Estimated by a model fitted to DFT

The nearest-neighbour pair of P on the N sublattice and an interstitial Be atom in beta-Si3N4 was studied in estimated HSE06 (remark: shallow levels aren't counted), where its (+2/0) level measured from the valence band maximum equals 3.14 eV.

Within ML-HSE06, the Mg_Hf-Zn_Hf complex in hafnon, HfSiO4 (remark: shallow levels aren't counted) is found to have a +1/0 level relative to the VBM of 0.23 eV.

Within surrogate HSE06, Hf at a site normally held by Sr next to Te at a site normally held by O in tetragonal SrTiO3 (remark: shallow levels aren't counted) is found to have a +6/+4 level relative to the VBM of 0.93 eV.

Within ML-HSE06, substitutional Re on the Ti site paired with Nb at a site normally held by Ti at nearest-neighbour distance in anatase TiO2 (remark: shallow levels aren't counted) is found to have a +4/+3 level relative to the VBM of 2.58 eV.

Nb on the Hf sublattice as a nearest neighbour of Nb on the Hf sublattice in monoclinic HfO2 was studied in ML-estimated HSE06 (remark: shallow levels aren't counted), where its 0/-1 level relative to the VBM equals 4.45 eV.

Within ML-predicted HSE06, a nearest-neighbor pair of an extra, interstitial Li atom and substitutional Li on the Si sublattice in alpha-quartz SiO2 (P3221) (remark: shallow levels aren't counted) is found to have a +1/0 thermodynamic level (from VBM) of 1.13 eV.

Within ML-estimated HSE06, a Mo_La substitution beside a Cl_O substitution in hexagonal La2O3 (P-3m1) (remark: shallow levels aren't counted) is found to have a position of the -2/-3 level above the VBM of 5 eV.

Within estimated HSE06, Zn on Al's site next to interstitial N in alpha-Al2O3 (R-3c) (remark: shallow levels aren't counted) is found to have a ε(-1/-2) above the valence band maximum of 4.23 eV.

One Cl atom in place of a host C atom adjacent to N substituting for C in 3C-SiC (F-43m) was studied in estimated HSE06 (remark: shallow levels aren't counted), where its transition level for +4/+3 relative to the VBM equals 0.85 eV.

A complex of one Hf atom in place of a host In atom and substitutional W on the In site at nearest-neighbour separation in cubic InP (F-43m) was studied in surrogate HSE06 (remark: shallow levels aren't counted), where its ε(+3/+2) above the valence band maximum equals 0.32 eV.

A nearest-neighbor pair of a K_i interstitial and Re in place of one Zr atom in monoclinic ZrO2 (P21/c) was studied in estimated HSE06 (remark: shallow levels aren't counted), where its location of ε(+2/+1) above the valence band edge equals 3.5 eV.

Within surrogate HSE06, Re on Ga's site next to interstitial Na in beta-Ga2O3 (C2/m) (remark: shallow levels aren't counted) is found to have a (+4/+3) level measured from the valence band maximum of 1.16 eV.